Machine-learning estimates, not calculations

the P6₃/mmc Be(0001)/P6/mmm TiB₂(0001) interface was studied in ML-estimated r2SCAN+rVV10, where its work of separation (WoS) equals 4.62 J m⁻². Within ML-estimated r2SCAN+rVV10, the Fm3̄m Cu(111)/I4/mmm La₂O₂Te(103) interface (remark: this method failed a lab check: work of separation) is found to have a work of separation (WoS) of 1.19 J m⁻². the Pm3̄m SrHg(110)/Pbcm CaNb₂O₄(010) interface was studied in ML-estimated r2SCAN+rVV10 (remark: this method failed a lab check: work of separation), where its work of separation (WoS) equals 1.07 J m⁻². the P6/mmm SrAg₅(0001)/P6₃/mmc Hf(0001) interface was studied in ML-estimated r2SCAN+rVV10, where its work of separation (WoS) equals 3.14 J m⁻². Pnma Co2Si(101) on Pnma Ni2Si(101) was studied in ML-estimated r2SCAN+rVV10, where its work of separation (WoS) equals 5.56 J m⁻². a film of Ce(111) on tugarinovite-type WO₂(100) was studied in ML-estimated r2SCAN+rVV10 (remark: this method has passed no lab check, and failed one on pairs that react), where its interfacial cleavage energy equals 2.62 J m⁻². P63/mcm Y5Si3(0001) on P-3m1 Ta2C(0001) was studied in ML-estimated r2SCAN+rVV10, where its work of separation (WoS) equals 3.76 J m⁻². Within ML-estimated r2SCAN+rVV10, Fm-3m ZrO2(110) on F-43m AgI(110) is found to have a work of separation (WoS) of 0.63 J m⁻². Within ML-estimated r2SCAN+rVV10, the I4₁md TaAs(001)/Im3̄m Li(100) interface is found to have a work of separation (WoS) of 1.45 J m⁻². the P4/nbm BaAl₂Te₄(100)/P3̄m1 CaCd₂Sb₂(101̄1) interface was studied in ML-estimated r2SCAN+rVV10, where its work of separation (WoS) equals 0.3 J m⁻². Os(0001) on ThO2(111) (fluorite structure) was studied in ML-estimated r2SCAN+rVV10 (remark: this method failed a lab check: a work of adhesion's change between two substrates), where its interfacial cleavage energy equals 1.21 J m⁻². Within ML-estimated r2SCAN+rVV10, the P6₃/m Nb₃Te₄(101̄0)/F4̄3m ThNiSn(110) interface (remark: this method failed a lab check: work of separation) is found to have a work of separation (WoS) of 1.4 J m⁻². Within ML-estimated r2SCAN+rVV10, the I4/mmm Pt₂Si(101)/P6̄m2 NbN(101̄0) interface is found to have a work of separation (WoS) of 1.53 J m⁻². the Pmmn Cu₃Al(001)/Cmcm LaRh(010) interface was studied in ML-estimated r2SCAN+rVV10, where its work of separation (WoS) equals 2.39 J m⁻². the Cmcm VB(010)/I4/mmm SrGa₄(112) interface was studied in ML-estimated r2SCAN+rVV10, where its work of separation (WoS) equals 3.25 J m⁻². Within ML-estimated r2SCAN+rVV10, the R3̄m TlErS₂(0001)/Fmmm Rb₂P₃(111) interface is found to have a work of separation (WoS) of 0.39 J m⁻². the P4/mmm K₂PdCl₄(100)/Pnma TlAgTe(100) interface was studied in ML-estimated r2SCAN+rVV10, where its work of separation (WoS) equals 0.42 J m⁻². Within ML-estimated r2SCAN+rVV10, the Pm3̄m LiTl(110)/Pnma Ni₂Si(100) interface is found to have a work of separation (WoS) of 2.11 J m⁻². Within ML-estimated r2SCAN+rVV10, a film of Au(111) on rock salt-type ZrN(110) (remark: this method has passed no lab check, and failed one on pairs that react) is found to have an interfacial cleavage energy of 2.88 J m⁻². Within ML-estimated r2SCAN+rVV10, the R3̄c TeO₃(011̄2)/R3̄m Ba₂PCl(0001) interface is found to have a work of separation (WoS) of 1.83 J m⁻². Within ML-estimated r2SCAN+rVV10, the P6₃/mmc Cd(101̄1)/Pm3̄m RuAl(110) interface is found to have a work of separation (WoS) of 2.61 J m⁻². the Pna2₁ ZnSiN₂(100)/Immm LiC(101) interface was studied in ML-estimated r2SCAN+rVV10, where its work of separation (WoS) equals 1.59 J m⁻². Within ML-estimated r2SCAN+rVV10, the Fm3̄m Pt(110)/Pm3̄m LaMg(110) interface is found to have a work of separation (WoS) of 4.79 J m⁻². Within ML-estimated r2SCAN+rVV10, the P6₃/mmc Ta₂GaC(0001)/P1̄ CaGe₂O₅(010) interface (remark: this method failed a lab check: work of separation) is found to have a work of separation (WoS) of 1.86 J m⁻². Within ML-estimated r2SCAN+rVV10, the C2/m Ni₃Sn₄(100)/Pm3̄m CoGa(110) interface is found to have a work of separation (WoS) of 2.68 J m⁻². Within ML-estimated r2SCAN+rVV10, the Cmcm CaAg(010)/C2/m NbSb₂(201̄) interface is found to have a work of separation (WoS) of 1.61 J m⁻². Within ML-estimated r2SCAN+rVV10, the Fd3̄m ScNi₂(110)/Fm3̄m CoSi₂(110) interface is found to have a work of separation (WoS) of 4.09 J m⁻². Within ML-estimated r2SCAN+rVV10, a film of TiAl(101) on N-terminated TaN(0001) (tungsten carbide type) (remark: this method has passed no lab check, and failed one on pairs that react) is found to have an interfacial cleavage energy of 5.62 J m⁻². F-43m TmNiSb(100) on C2/m SrBi2O4(100) was studied in ML-estimated r2SCAN+rVV10, where its work of separation (WoS) equals 1 J m⁻². the Pm3̄m Cu₃Au(100)/P2₁/m HfSe₃(001) interface was studied in ML-estimated r2SCAN+rVV10 (remark: this method failed a lab check: work of separation), where its work of separation (WoS) equals 1.43 J m⁻². P6422 TaSi2(10-10) on Im-3m Na(110) was studied in ML-estimated r2SCAN+rVV10, where its work of separation (WoS) equals 1.31 J m⁻². Within ML-estimated r2SCAN+rVV10, a film of Be(0001) on rock salt-type CaO(110) (remark: this method failed a lab check: a work of adhesion's change between two substrates) is found to have an interfacial cleavage energy of 1.83 J m⁻².